Machine-learning estimates, not calculations

Compound, Theory, Remark, Result
trigonal Pr2O2Se (01-11)/tetragonal SrTiN2 (001) interface, estimated r²SCAN+rVV10, -, separation work 0.87 J/m^2
cubic YSb (100)/hexagonal NbAu2 (11-20) interface, estimated r²SCAN+rVV10, -, separation work 2.09 J/m^2
tetragonal NbP (103)/tetragonal MgF2 (110) interface, estimated r²SCAN+rVV10, this method failed a lab check: work of separation, separation work 0.35 J/m^2
hexagonal WC (10-10)/δ-Ni2Si (100) interface, estimated r²SCAN+rVV10, -, separation work 4.16 J/m^2
α-MoB (001)/orthorhombic BaAg2 (011) interface, estimated r²SCAN+rVV10, -, separation work 1.82 J/m^2
cubic CoSi (110)/half-Heusler NbFeSb (110) interface, estimated r²SCAN+rVV10, this method failed a lab check: work of separation, separation work 3.61 J/m^2
cubic LaH2 (111)/α-GaGeTe (0001) interface, estimated r²SCAN+rVV10, this method failed a lab check: work of separation, separation work 0.96 J/m^2
tetragonal W5Si3 (100)/orthorhombic Sr2Si (100) interface, estimated r²SCAN+rVV10, this method failed a lab check: work of separation, separation work 2.17 J/m^2
film of Pt (111) on N-terminated Ta2N (11−21) (ε-Fe2N type), estimated r²SCAN+rVV10, "this method has passed no lab check, and failed one on pairs that react", ideal work of separation (W_sep) 3.11 J/m^2
bcc W (100)/tetragonal AgYTe2 (101) interface, estimated r²SCAN+rVV10, this method failed a lab check: work of separation, separation work 2.22 J/m^2
tetragonal Nb5Si3 (110)/cubic HfO2 (110) interface, estimated r²SCAN+rVV10, this method failed a lab check: work of separation, separation work 2.13 J/m^2
Pbca PdS2(001) on P4/nmm LaCuOS(001), estimated r²SCAN+rVV10, -, separation work 1.04 J/m^2
C49 ZrSi2 (010)/tetragonal Ta2Si (112) interface, estimated r²SCAN+rVV10, -, separation work 3.84 J/m^2
film of Sr (111) on K-terminated KMgF3 (001) (cubic perovskite type), estimated r²SCAN+rVV10, this method failed a lab check: a work of adhesion's change between two substrates, ideal work of separation (W_sep) 0.27 J/m^2
hexagonal ScB2 (0001)/orthorhombic VB (111) interface, estimated r²SCAN+rVV10, -, separation work 5.93 J/m^2
film of V (110) on Y-terminated YB2 (0001) (aluminium diboride type), estimated r²SCAN+rVV10, "this method has passed no lab check, and failed one on pairs that react", ideal work of separation (W_sep) 3 J/m^2
monoclinic NbAs2 (20-1)/rhombohedral RbHoSe2 (11-20) interface, estimated r²SCAN+rVV10, this method failed a lab check: work of separation, separation work 0.77 J/m^2
hexagonal NbN (10-10)/orthorhombic LaYO3 (100) interface, estimated r²SCAN+rVV10, this method failed a lab check: work of separation, separation work 1.39 J/m^2
trigonal Ag2F (01-11)/hexagonal PdTe (10-10) interface, estimated r²SCAN+rVV10, -, separation work 0.87 J/m^2
trigonal Li2CeN2 (0001)/MoSi2-type OsAl2 (101) interface, estimated r²SCAN+rVV10, -, separation work 1.79 J/m^2
P4/mmm CuAu(001) on R-3m CuFeO2(01-12), estimated r²SCAN+rVV10, this method failed a lab check: work of separation, separation work 1.66 J/m^2
CsCl-type NdHg (110)/cubic CsH (100) interface, estimated r²SCAN+rVV10, this method failed a lab check: work of separation, separation work 0.54 J/m^2
orthorhombic Cr3C2 (001)/tetragonal AlGaAs2 (112) [zincblende (110)] interface, estimated r²SCAN+rVV10, this method failed a lab check: work of separation, separation work 2.78 J/m^2
cubic Nb3Sn (110)/cubic SrTiO3 (110) interface, estimated r²SCAN+rVV10, this method failed a lab check: work of separation, separation work 2.35 J/m^2
TiSi2 (111) [Fddd]/fcc Pd (100) interface, estimated r²SCAN+rVV10, -, separation work 4.38 J/m^2
C15 MgCu2 (111)/fcc Al (100) interface, estimated r²SCAN+rVV10, -, separation work 3 J/m^2
tetragonal Cr5B3 (001)/cubic BeSe (100) interface, estimated r²SCAN+rVV10, this method failed a lab check: work of separation, separation work 2.61 J/m^2
cubic YZn (100)/bcc Li (110) interface, estimated r²SCAN+rVV10, -, separation work 1.71 J/m^2
orthorhombic CaCl2 (100)/rhombohedral CaGa2As2 (10-14) interface, estimated r²SCAN+rVV10, -, separation work 0.51 J/m^2
orthorhombic Pb3O4 (100)/orthorhombic Sr3GeO (001) interface, estimated r²SCAN+rVV10, -, separation work 1.72 J/m^2
film of CuZn (110) on NiSi (011) (MnP type), estimated r²SCAN+rVV10, "this method has passed no lab check, and failed one on pairs that react", ideal work of separation (W_sep) 2.73 J/m^2
tetragonal Ba4Sb2O (101)/rhombohedral Al2O3 (01-12) interface, estimated r²SCAN+rVV10, -, separation work 1.15 J/m^2